Rough figures, taken from calculations and perturbed at random

Compound  Symmetry  System  Theory  Remark  Result
bixbyite In2O3  -  W_In substitution paired with Zn on the In site  approximate HSE06  -  binding energy when E_F lies at the conduction band's bottom 1.41 eV
bulk 2H-WSe2  -  rhenium in place of one tungsten atom  approximate HSE06  the donor level of Re_W is probably too deep  transition level above valence band (0/-1) 0.86 eV
HfZrO4  Pc  F at an O site beside C on the O site, an ordered alloy  approximate HSE06  the host may rearrange around C_O–F_O(+7); C_O–F_O(+7) may not be converged; the host may rearrange around C_O(+6); C_O(+6) may not be converged  complex binding energy, C_O(+6) + F_O(+1) → C_O–F_O(+7) -1.2 eV
zircon, ZrSiO4  -  nearest-neighbour configuration of Y on the Zr sublattice and a single Al atom replacing Si  approximate HSE06  -  Fermi-level-dependent binding energy at mid-gap -0.81 eV
monoclinic HfO2  P21/c  Sn-on-Hf substitution adjacent to the C_O substitutional defect  approximate HSE06  -  binding energy for all-neutral constituents 1 eV
diamond cubic Si  Fd-3m  nearest-neighbor pair of a C atom at an interstitial site and a C atom at an interstitial site  approximate HSE06  at or just beyond a band edge in HSE06  +1/0 charge-state transition energy above the VBM -0.29 eV
HfSiO4  I41/amd  interstitial Co atom, q = 0, zircon-type, unpaired electrons: 1  approximate r2SCAN  -  migration barrier (along [0 0 1]) 0.73 eV
GeO2  P3121  interstitially diffusing Cr [+3], α-quartz, unpaired electrons: 3  approximate HSE06  -  migration barrier (along [0 0 1]) 0.34 eV
hexagonal BN  -  Al_B-V_B pair  approximate HSE06  Al_B–v_B(0) has rearranged away from the named sites; v_B can rearrange into a lower defect  pair binding energy for a Fermi level at mid-gap 1.56 eV
cubic Y2O3  -  Al occupying one Y site paired with an empty O lattice site at nearest-neighbour distance  approximate HSE06  -  energy lowering upon pairing, Al_Y(-1) + v_O(-1) → Al_Y–v_O(-2) 0.88 eV
corundum (Al2O3)  -  Si on Al's site next to Zn on Al's site  approximate HSE06  -  binding energy (Fermi level at mid-gap) 0.73 eV
wurtzite AlN  P63mc  1NN complex of Zr substituting for Al with C on the N sublattice  approximate HSE06  -  energy lowering upon pairing, C_N(+1) + Zr_Al(+1) + h⁺ → C_N–Zr_Al(+3) -0.38 eV